Machine-learning estimates, not calculations

We ran ML-predicted HSE06 on the Ba_Ga-Si_In pair in CuAu-I ordered InGaAs2 (an ordered alloy) and found that its energy lowering upon pairing, Ba_Ga(0) + Si_In(+1) → Ba_Ga–Si_In(+1) is 0.55 eV.

When Fe on La's site next to Zn on La's site in hexagonal La2O3 (space group P-3m1) is calculated with surrogate HSE06 (remark: shallow levels aren't counted), the +1/0 thermodynamic level (from VBM) is 0.89 eV.

When a single Na atom replacing Al directly beside an extra Cu atom between lattice sites in alpha-Al2O3 (space group R-3c) is calculated with ML-HSE06, the charge-conserving binding energy for Na_Al(-2) + Cu_i(+2) → Na_Al–Cu_i(0) is 2.17 eV.

When Ti occupying one In site paired with interstitial Mn at nearest-neighbour distance in InGaZnO4 (space group P2/m) (an ordered alloy) is calculated with estimated HSE06, the neutral complex dissociation energy is 0.16 eV.

When the 1NN complex of the C-on-O substitution with a vacant In site in bixbyite In2O3 (space group Ia-3) is calculated with ML-HSE06 (remark: shallow levels aren't counted), the transition level above valence band (+3/+2) is 2.21 eV.

When Ta_int, q = +3 in GaAs (zinc-blende) is calculated with estimated r2SCAN, the migration barrier is 1.76 eV.

When the nearest-neighbour pair of the F-on-O substitution and a single Na atom replacing Ti in rutile TiO2 is calculated with ML-HSE06 (remark: shallow levels aren't counted), the +1/0 charge-state transition energy above the VBM is 0.34 eV.

We ran estimated HSE06 on phosphorus on the silicon site beside beryllium on the silicon site in silicon and found that its binding energy, neutral complex from neutral partners is 2.27 eV.

We ran surrogate HSE06 on a single Be interstitial with a vacancy left by a missing Zr atom as its nearest neighbour in monoclinic ZrO2 (space group P21/c) and found that its binding energy at E_F = the host's own trapped hole's level is 1.55 eV.

We ran ML-estimated HSE06 on Ag on Si's site next to Sb on Si's site in zinc-blende SiGe (space group F-43m) (an ordered alloy) and found that its fixed-charge binding energy (q = 0) is 0.3 eV.

When the Se-on-O substitution in the first coordination shell of Sr on the Hf sublattice in HfZrO4 (space group Pc) (an ordered alloy) is calculated with ML-HSE06, the binding energy (positive if they attract) (Se_O(+4) + Sr_Hf(0) → Se_O–Sr_Hf(+4)) is 2.61 eV.

When Mn replacing a Ga atom next to Zn replacing a Ga atom in hexagonal GaN is calculated with ML-HSE06, the E_B (neutral) is 1.19 eV.

When a complex of C on the N site and Ga at a B site in BN (space group F-43m) is calculated with ML-predicted HSE06, the binding energy (positive if they attract) (C_N(-1) + Ga_B(0) → C_N–Ga_B(-1)) is -0.31 eV.

We ran ML-hybrid DFT (HSE06) on Li on Al's site next to interstitial vanadium (V, which isn't a vacancy) in wurtzite AlN (space group P63mc) and found that its binding energy (positive if they attract) (Fermi level at mid-gap) is 3.2 eV.

When Si at an Al site next to an extra, interstitial Be atom in rhombohedral LaAlO3 is calculated with ML-HSE06, the complex binding energy, Si_Al(+1) + Be_i(0) → Si_Al–Be_i(+1) is 0.32 eV.

We ran ML-estimated r2SCAN on F migration by the vacancy mechanism in Nb (space group Im-3m) (bcc, on Nb's site, paired with a vacancy of Nb) and found that its kinetic barrier to long-range diffusion is 1.01 eV.

We ran surrogate HSE06 on the C_O-W_Ga pair in monoclinic Ga2O3 (remark: shallow levels aren't counted) and found that its transition level above valence band (+6/+5) is 1.44 eV.

We ran ML-estimated HSE06 on Sn replacing a Si atom beside Ga substituting for Si in 3C-SiC (remark: shallow levels aren't counted) and found that its transition level below conduction band (0/-1) is 1.92 eV.

When substitutional P neighboring substitutional vanadium in diamond (C) is calculated with surrogate HSE, the E_bind for neutral pair from neutral constituents (energy released on pairing) is 1.61 eV.

We ran ML-HSE06 on the nearest-neighbour configuration of Ga occupying one S site and Si at a site normally held by S in 2H-MoS2 (space group P63/mmc) and found that its binding energy of the pair in charge state -1 is 0.97 eV.

We ran ML-predicted HSE06 on Sn on Si's site next to interstitial K in beta-Si3N4 and found that its defect-pair binding energy for Sn_Si(-2) + K_i(-1) → Sn_Si–K_i(-3) is 0.23 eV.

We ran ML-predicted HSE06 on S(i) carrying total charge +2 in rhombohedral YOF and found that its migration barrier is 1.51 eV.

We ran ML-estimated HSE06 on Li occupying one Ca site paired with a single H interstitial at nearest-neighbour distance in fluorite CaF2 (remark: shallow levels aren't counted) and found that its transition level above valence band (0/-2) is 6.83 eV.

We ran surrogate HSE06 on a V_Hf vacancy paired with a Be_i interstitial in polar orthorhombic HfO2 (remark: shallow levels aren't counted) and found that its energy of the -2/-4 transition below the conduction band bottom is 0.5 eV.

We ran ML-estimated HSE06 on the P-on-Ge substitution paired with an extra Cl atom between lattice sites at nearest-neighbour distance in rutile GeO2 (space group P42/mnm) and found that its binding energy (Fermi level at the valence band's top) is -0.21 eV.

We ran estimated HSE06 on carbon replacing an oxygen atom paired with an extra, interstitial oxygen atom in low quartz (SiO2) (remark: shallow levels aren't counted) and found that its ε(-1/-2) above the valence band maximum is 6.69 eV.

When hafnium on the tungsten site next to a tungsten vacancy in bulk 2H-WS2 is calculated with ML-estimated HSE06, the charge-conserving binding energy for Hf_W(-2) + v_W(-1) → Hf_W–v_W(-3) is 0.08 eV.

When the F_O-Be_i pair in zircon, ZrSiO4 is calculated with ML-HSE06, the binding energy evaluated at mid-gap is -0.71 eV.

When the 1NN complex of one H atom in an interstitial position with Y at a site normally held by Mg in MgO (space group Fm-3m) is calculated with ML-predicted HSE06, the binding energy evaluated at the conduction band's bottom is 0.97 eV.

We ran ML-estimated r2SCAN on Mo(i) with charge +1 in GaSb (zinc-blende) and found that its kinetic barrier to long-range diffusion is 0.81 eV.

We ran estimated HSE06 on As on interstitial sites in charge state 0 in ZnTe (space group F-43m) (zinc-blende) and found that its diffusion barrier is 0.54 eV.

We ran estimated HSE06 on one S atom in place of a host O atom directly beside a single Si vacancy in HfSiO4 (space group I41/amd) (remark: shallow levels aren't counted) and found that its +2/0 level, VBM-referenced is 2.38 eV.